# Machine-learning estimates for known or invented materials (not first-principles results)

amorphous Sb46Sc45Y9 oxide was studied in ML-DFT-r2SCAN (remark: a learned potential made the glass), where its predicted gap with tail states equals 3.24 eV.